a-Al2O3–crystalline RuPdN2 interface
functional: ML-r2SCAN meta-GGA
remark: a learned potential made the glass; this method failed a lab check
WF_eff: 4.49 eV

Mn4Ni3SeO8 (C222, no. 21)
functional: ML-r2SCAN+U
ΔH_f: -1.56 eV per atom

amorphous P67Nb15Mg12Zn6 oxide
functional: ML-r2SCAN+rVV10
remark: a learned potential made the glass
dens.: 3.05 g/cc

La4Cu2Si8Pt3Rh3 (P-31m, no. 162)
functional: ML-r2SCAN meta-GGA
predicted electronic band gap: 0.00 eV

HfZr7Sc14AlIr7 (R3m), Zr and Ir on each other's sites, charge: 0
functional: ML-r2SCAN meta-GGA
antisite pair formation energy (nearby sites): 1.35 eV

C13H13BrN2O4 (P-1, no. 2), absolute temperature 300 K
functional: ML-r2SCAN+rVV10
κ_lat without phonon-isotope scattering: 1.46 W m-1 K-1

Ag2BiXeF11 (C2/c, no. 15)
functional: ML-HSE06 hybrid DFT
predicted electronic band gap: 1.23 eV

amorphous Nb2O5–SrO (38.9 mol% Nb2O5, 61.1 mol% SrO)
functional: ML-r2SCAN+rVV10
remark: a learned potential made the glass
modulus of elasticity: 60 GPa

Ca16La6In4Ge3As2 (P-62m)
functional: ML-r2SCAN meta-GGA
predicted electronic band gap: 0.00 eV

Sr2PaMoO6 (C2/m, no. 12)
functional: ML-r2SCAN+U and HSE06
ε(0): 18.5

Y3ScO6 (Cmc21, no. 36), point defect Cl_{O}
functional: ML-r2SCAN with HSE06 band edges
remark: further charges may be stable
(+1/0) defect level above the top of the valence band: 4.57 eV

rhombohedral CuAlO2 (01-12) grown on MgO (100), fit 2
functional: ML-r2SCAN+rVV10 with HSE06 band edges
VBO (CuAlO2 relative to MgO): 1.96 eV

amorphous As45Te32Ge23
functional: ML-r2SCAN+rVV10
remark: a learned potential made the glass
modulus of elasticity: 26.8 GPa

AlGaSb2 (001)/YSb interface
functional: ML-r2SCAN meta-GGA
interface energy per unit area: 0.58 J/m²

amorphous Hf55Sr26Zr19 oxide
functional: ML-r2SCAN meta-GGA
remark: a learned potential made the glass
static dielectric constant ε_0: 17.5

Sn(100) on Zr-ended CaZrO3(010) (orthorhombic perovskite structure)
functional: ML-r2SCAN+rVV10 with HSE06 band edges
n-type barrier height: 2.00 eV